Machine-learning estimates, not calculations

## beta-Ga<sub>2</sub>O<sub>3</sub> in C2/m, sodium substitutional on gallium paired with a hydrogen interstitial defect (Na<sub>Ga</sub>–H<sub>i</sub>)
ML-estimated HSE06 results
E<sub>bind</sub> for Na<sub>Ga</sub> (q = -1) + H<sub>i</sub> (q = +1) → (Na<sub>Ga</sub>–H<sub>i</sub>) (q = 0) (positive if bound): 1.12 eV

## bixbyite In<sub>2</sub>O<sub>3</sub> in Ia-3, carbon substitutional on indium paired with a sulfur substitutional on oxygen (CIn–SO)
ML-HSE06 results
E<sub>bind</sub> for C<sub>In</sub> (q = +1) + S<sub>O</sub> (q = +2) → (C<sub>In</sub>–S<sub>O</sub>) (q = +3) (positive if bound): 1.5 eV

## baddeleyite-type HfO<sub>2</sub>, barium substitutional on hafnium paired with the oxygen self-interstitial (Ba<sub>Hf</sub>–O<sub>i</sub>)
ML-predicted HSE06 results
E<sub>bind</sub> for neutral pair from neutral constituents (positive if bound): 1.6 eV

## diamond cubic Si in Fd-3m, B on Si's site next to S on Si's site
surrogate HSE06 results
E<sub>bind</sub> for B<sub>Si</sub> (q = -1) + S<sub>Si</sub> (q = +2) → (B<sub>Si</sub>–S<sub>Si</sub>) (q = +1) (positive if bound): 0.8 eV

## CaF2 in Fm-3m, Mg on Ca's site next to interstitial O
ML-predicted HSE06 results
E<sub>bind</sub> for Mg<sub>Ca</sub> (q = 0) + O<sub>i</sub> (q = -2) → (Mg<sub>Ca</sub>–O<sub>i</sub>) (q = -2) (positive if bound): 0.43 eV

## BN in F-43m, niobium substitutional on boron paired with a fluorine interstitial defect (Nb<sub>B</sub>–F<sub>i</sub>)
ML-HSE06 results
E<sub>bind</sub> for Nb<sub>B</sub> (q = +1) + F<sub>i</sub> (q = -1) → (Nb<sub>B</sub>–F<sub>i</sub>) (q = 0) (positive if bound): 2.07 eV

## α-Al<sub>2</sub>O<sub>3</sub>, boron substitutional on aluminum paired with a carbon substitutional on oxygen (BAl–CO)
estimated HSE06 results
E<sub>bind</sub> for B<sub>Al</sub> (q = 0) + C<sub>O</sub> (q = +2) → (B<sub>Al</sub>–C<sub>O</sub>) (q = +2) (positive if bound): 2.58 eV

## zinc-blende GaAs, selenium substitutional on arsenic paired with a tungsten substitutional on gallium (SeAs–WGa)
ML-estimated HSE06 results
E<sub>bind</sub> for Se<sub>As</sub> (q = +1) + W<sub>Ga</sub> (q = 0) → (Se<sub>As</sub>–W<sub>Ga</sub>) (q = +1) (positive if bound): 0.33 eV

## zinc-blende GaSb, nitrogen substitutional on antimony paired with a potassium interstitial defect (N<sub>Sb</sub>–K<sub>i</sub>)
surrogate HSE06 results
E<sub>bind</sub> for N<sub>Sb</sub> (q = 0) + K<sub>i</sub> (q = +1) → (N<sub>Sb</sub>–K<sub>i</sub>) (q = +1) (positive if bound): 0.08 eV

## 2H-WSe2 in P63/mmc, Cu on W's site next to N on Se's site
ML-estimated HSE06 results
E<sub>bind</sub> for p-type limit, E<sub>F</sub> = E<sub>v</sub> (positive if bound): 0.22 eV

## α-quartz SiO2 in P3221, Ca on Si's site next to Hf on Si's site
estimated HSE06 results
E<sub>bind</sub> for Ca<sub>Si</sub> (q = -2) + Hf<sub>Si</sub> (q = 0) → (Ca<sub>Si</sub>–Hf<sub>Si</sub>) (q = -2) (positive if bound): 0 eV

## zinc-blende GaP in F-43m, germanium substitutional on gallium paired with a sulfur substitutional on phosphorus (GeGa–SP)
estimated HSE06 results
E<sub>bind</sub> for neutral pair from neutral constituents (positive if bound): 0.23 eV

## hexagonal La<sub>2</sub>O<sub>3</sub>, germanium substitutional on lanthanum paired with a copper interstitial defect (Ge<sub>La</sub>–Cu<sub>i</sub>)
ML-predicted HSE06 results
E<sub>bind</sub> for Ge<sub>La</sub> (q = +1) + Cu<sub>i</sub> (q = +2) → (Ge<sub>La</sub>–Cu<sub>i</sub>) (q = +3) (positive if bound): 0.47 eV

## beta-Si<sub>3</sub>N<sub>4</sub>, aluminum substitutional on silicon paired with an iron interstitial defect (Al<sub>Si</sub>–Fe<sub>i</sub>)
ML-predicted HSE06 results
E<sub>bind</sub> for Al<sub>Si</sub> (q = -1) + Fe<sub>i</sub> (q = +1) → (Al<sub>Si</sub>–Fe<sub>i</sub>) (q = 0) (positive if bound): 0.86 eV

## w-AlN, arsenic substitutional on aluminum paired with a chromium interstitial defect (As<sub>Al</sub>–Cr<sub>i</sub>)
estimated HSE06 results
E<sub>bind</sub> for n-type limit, E<sub>F</sub> = E<sub>c</sub> (positive if bound): 1.71 eV

## α-GaN, nitrogen self-interstitial paired with a sodium interstitial defect (N<sub>i</sub>–Na<sub>i</sub>)
surrogate HSE06 results
E<sub>bind</sub> for E<sub>F</sub> = E<sub>v</sub> + E<sub>g</sub>/2 (positive if bound): 0.04 eV

## m-ZrO<sub>2</sub>, magnesium substitutional on zirconium paired with a niobium substitutional on zirconium (MgZr–NbZr)
ML-HSE06 results
E<sub>bind</sub> for E<sub>F</sub> = E<sub>v</sub> + E<sub>g</sub>/2 (positive if bound): 0.55 eV

## 4H-SiC, chlorine substitutional on carbon paired with a sodium interstitial defect (Cl<sub>C</sub>–Na<sub>i</sub>)
ML-HSE06 results
E<sub>bind</sub> for Cl<sub>C</sub> (q = -1) + Na<sub>i</sub> (q = +1) → (Cl<sub>C</sub>–Na<sub>i</sub>) (q = 0) (positive if bound): 1.14 eV

## rhombohedral LaAlO<sub>3</sub> in R-3c, magnesium substitutional on aluminum paired with a tin substitutional on lanthanum (MgAl–SnLa)
estimated HSE06 results
E<sub>bind</sub> for Mg<sub>Al</sub> (q = -1) + Sn<sub>La</sub> (q = -1) → (Mg<sub>Al</sub>–Sn<sub>La</sub>) (q = -2) (positive if bound): 0.05 eV

## molybdenite (MoS<sub>2</sub>) in P6<sub>3</sub>/mmc, fluorine substitutional on sulfur paired with a magnesium substitutional on molybdenum (FS–MgMo)
ML-estimated HSE06 results
E<sub>bind</sub> for E<sub>F</sub> = E<sub>v</sub> + E<sub>g</sub>/2 (positive if bound): 1.98 eV